formula & space group & method & rms Fermi velocity [×10⁵ m/s] \\
\hline
SrCaAl7Ga2Rh3 & P-3m1 & ML-r2SCAN & 6.3 \\